{"formula": "Cs14K7O6F9", "sg": "I4/mmm", "xc": "ML-r²SCAN+rVV10", "hole mass [mₑ]": 1.96}
{"formula": "Pr", "sg": "I4/mmm", "case": "dilute Ge solute", "xc": "ML-r2SCAN", "impurity solution energy relative to its pure element [eV]": -1.44}
{"formula": "amorphous La31Ta26Ba22Si21 oxide", "xc": "ML-r2SCAN", "remark": "a learned potential made the glass", "low-frequency dielectric constant": 15.5}
{"formula": "RbC₄O₃N₂H₄Cl", "sg": "P2₁/c, no. 14", "xc": "ML-r2SCAN", "static k value": 4.70}
{"formula": "BO₃Y", "sg": "R3̄c, no. 167", "xc": "ML-HSE06", "predicted Eg [eV]": 6.93}
{"formula": "HLi₃OS", "sg": "Amm2, no. 38", "xc": "ML-r2SCAN", "formation energy from the elements [eV atom⁻¹]": -1.51}
{"formula": "ZnTe(100) covered by Ag₂SO₄(011)", "xc": "ML-r²SCAN+rVV10", "remark": "this method failed a lab check", "interfacial work of separation [J/m2]": 0.88}
{"formula": "YSc2GeC", "sg": "P4/mmm", "xc": "ML-r2SCAN", "Drude plasma energy ħΩ_p [eV]": 3.25}
{"formula": "a-As₅₁Te₂₄S₂₃Si₂", "xc": "ML-HSE06", "remark": "a learned potential made the glass", "predicted electronic gap not counting tail states [eV]": 1.75}
{"formula": "Ba₂CuK", "sg": "P3̄m1, no. 164", "xc": "ML-r²SCAN+rVV10", "formation energy from the elements [eV atom⁻¹]": 0.04}
{"formula": "a-Sb₄₃Se₃₇Te₂₀", "xc": "ML-r2SCAN", "remark": "a learned potential made the glass", "low-frequency dielectric constant": 37.6}
{"formula": "AgBaBiIr", "sg": "F4̄3m, no. 216", "xc": "ML-HSE06", "predicted Eg [eV]": 0.00}
{"formula": "Cs₂Ge₂S₅(110) surface", "sg": "C2/c, no. 15", "case": "from the bulk band edges", "xc": "ML-r²SCAN+rVV10", "valence band maximum below the vacuum level [eV]": 5.28}
{"formula": "Rb2LiGdH6", "sg": "Fm-3m", "xc": "ML-r²SCAN+rVV10", "bulk modulus B0 [GPa]": 20.8}
{"formula": "BeCu₆Ga₄Li₅NiSc₆", "sg": "P1, no. 1", "xc": "ML-r2SCAN", "rigidity modulus [GPa]": 46.6}
{"formula": "F₄OU", "sg": "P2₁2₁2₁, no. 19", "xc": "ML-HSE06", "predicted Eg [eV]": 4.94}